Machine-learning estimates, not calculations

We ran ML-predicted r2SCAN+rVV10 on a Mo (111) [Im$\bar{3}$m]/PbTi$_3$O$_7$ (001) [P2$_1$/m] stack (remark: this method failed a lab check: work of separation) and found that its work of separation (WoS) is 2.3 J/m².
We ran ML-predicted r2SCAN+rVV10 on P63/mcm Sc5Si3(10-10) on I4/mmm In(101) and found that its work of separation (WoS) is 2.2 J/m².
When P6/mmm AlB2(0001) on P-3m1 SrZn2P2(0001) is calculated with ML-predicted r2SCAN+rVV10 (remark: this method failed a lab check: work of separation), the work of separation (WoS) is 1.1 J/m².
When a TaSi$_2$ (10$\bar{1}$0) [P6$_4$22]/TbMg (110) [Pm$\bar{3}$m] stack is calculated with ML-predicted r2SCAN+rVV10, the work of separation (WoS) is 2.8 J/m².
When a Ti$_4$O$_5$ (001) [I4/m]/AgInO$_2$ (01$\bar{1}$2) [R$\bar{3}$m] stack is calculated with ML-predicted r2SCAN+rVV10 (remark: this method failed a lab check: work of separation), the work of separation (WoS) is 1.9 J/m².
We ran ML-predicted r2SCAN+rVV10 on Sr (001)/NbN (110) (remark: this method has passed no lab check, and failed one on pairs that react) and found that its interfacial cleavage energy is 2.3 J/m².
When Cmcm CaAg(010) on C2/m Y2Si2O7(010) is calculated with ML-predicted r2SCAN+rVV10 (remark: this method failed a lab check: work of separation), the work of separation (WoS) is 1.1 J/m².
We ran ML-predicted r2SCAN+rVV10 on I4/mmm Ba2HfS4(001) on Fd-3m Gd2Ti2O7(100) and found that its work of separation (WoS) is 0.8 J/m².
When P63/mmc Tl(0001) on Pm-3m ScAl3(100) is calculated with ML-predicted r2SCAN+rVV10, the work of separation (WoS) is 1.3 J/m².
We ran ML-predicted r2SCAN+rVV10 on a SrMg$_2$Sb$_2$ (0001) [P$\bar{3}$m1]/CdBr$_2$ (0001) [P6$_3$mc] [4H polytype] stack and found that its work of separation (WoS) is 0.3 J/m².
We ran ML-predicted r2SCAN+rVV10 on a TiN (100) [Fm$\bar{3}$m]/LaSb (100) [Fm$\bar{3}$m] stack and found that its work of separation (WoS) is 0.9 J/m².
We ran ML-predicted r2SCAN+rVV10 on a Nb (110) [Im$\bar{3}$m]/LuNbO$_4$ (110) [C2/c] stack (remark: this method failed a lab check: work of separation) and found that its work of separation (WoS) is 1.6 J/m².
When Pb (001)/LiYF$_4$ (112) is calculated with ML-predicted r2SCAN+rVV10 (remark: this method failed a lab check: a work of adhesion's change between two substrates), the interfacial cleavage energy is 0.3 J/m².
When a V$_3$Sb (111) [Pm$\bar{3}$n]/Pt$_2$Si (101) [I4/mmm] stack is calculated with ML-predicted r2SCAN+rVV10, the work of separation (WoS) is 4.1 J/m².
When a PtAl (100) [P2$_1$3]/FePd (001) [P4/mmm] stack is calculated with ML-predicted r2SCAN+rVV10, the work of separation (WoS) is 3.7 J/m².
When a NiSi$_3$P$_4$ (101) [I$\bar{4}$2m]/BiO$_2$ (100) [C2/c] stack is calculated with ML-predicted r2SCAN+rVV10, the work of separation (WoS) is 2.7 J/m².
We ran ML-predicted r2SCAN+rVV10 on Ibam SiSe2(010) on P4/nmm SnO(001) and found that its work of separation (WoS) is 0.2 J/m².
When an Ir (110) [Fm$\bar{3}$m]/Li$_3$Sb (110) [Fm$\bar{3}$m] stack is calculated with ML-predicted r2SCAN+rVV10 (remark: this method failed a lab check: work of separation), the work of separation (WoS) is 3 J/m².
We ran ML-predicted r2SCAN+rVV10 on a BaO (100) [Fm$\bar{3}$m]/AgAlSe$_2$ (101) [I$\bar{4}$2d] stack and found that its work of separation (WoS) is 0.6 J/m².
We ran ML-predicted r2SCAN+rVV10 on a TaO$_2$ (101) [P4$_2$/mnm]/PtSi (100) [Pnma] stack and found that its work of separation (WoS) is 2.1 J/m².
When Fm-3m ThN(100) on Pm-3m UO3(100) is calculated with ML-predicted r2SCAN+rVV10 (remark: this method failed a lab check: work of separation), the work of separation (WoS) is 2.7 J/m².
We ran ML-predicted r2SCAN+rVV10 on Ti (0001)/RuO$_2$ (110) (remark: this method has passed no lab check, and failed one on pairs that react) and found that its interfacial cleavage energy is 7.2 J/m².
When a RuO$_2$ (100) [P4$_2$/mnm]/GeSe (100) [Pnma] stack is calculated with ML-predicted r2SCAN+rVV10 (remark: this method failed a lab check: work of separation), the work of separation (WoS) is 1.3 J/m².
When a NbB (111) [Cmcm]/ZrRu (100) [Pm$\bar{3}$m] stack is calculated with ML-predicted r2SCAN+rVV10, the work of separation (WoS) is 5.2 J/m².
When a V$_3$Sn (111) [Pm$\bar{3}$n]/Ho (0001) [P6$_3$/mmc] stack is calculated with ML-predicted r2SCAN+rVV10, the work of separation (WoS) is 3.3 J/m².
We ran ML-predicted r2SCAN+rVV10 on Ga (010)/BeO (10$\bar{1}$0) (remark: this method failed a lab check: a work of adhesion's change between two substrates) and found that its interfacial cleavage energy is 0.4 J/m².
We ran ML-predicted r2SCAN+rVV10 on a VIr$_3$ (110) [Pm$\bar{3}$m]/ZnTe (110) [F$\bar{4}$3m] stack (remark: this method failed a lab check: work of separation) and found that its work of separation (WoS) is 2.1 J/m².
We ran ML-predicted r2SCAN+rVV10 on a CoAl (110) [Pm$\bar{3}$m]/Sr$_2$TiO$_4$ (001) [I4/mmm] stack (remark: this method failed a lab check: work of separation) and found that its work of separation (WoS) is 0.9 J/m².
We ran ML-predicted r2SCAN+rVV10 on Os (0001)/Li$_2$O (110) (remark: this method failed a lab check: a work of adhesion's change between two substrates) and found that its interfacial cleavage energy is 1.4 J/m².
When R-3m LiPb(01-12) on Fd-3m MgCu2(100) is calculated with ML-predicted r2SCAN+rVV10, the work of separation (WoS) is 1.7 J/m².
When a Tm (10$\bar{1}$0) [P6$_3$/mmc]/NdTe (100) [Fm$\bar{3}$m] stack is calculated with ML-predicted r2SCAN+rVV10, the work of separation (WoS) is 1.5 J/m².
We ran ML-predicted r2SCAN+rVV10 on a LaGa$_2$ (10$\bar{1}$2) [P6/mmm]/K$_2$HgO$_2$ (001) [I4/mmm] stack (remark: this method failed a lab check: work of separation) and found that its work of separation (WoS) is 1.5 J/m².